Machine-learning estimates, not calculations

GaSb-I, F–Fe defect pair (F_{i}–Fe_{Ga})
functional: ML-HSE06
binding energy of the complex (positive means attraction) for neutral defects: 0.52 eV

bixbyite In2O3 (Ia-3), Mo on In's site next to Ti on In's site
functional: surrogate HSE06
binding energy of the complex (positive means attraction) for Mo_{In}^{+3} + Ti_{In}^{+1} ⇌ (Mo_{In}-Ti_{In})^{+4}: -0.76 eV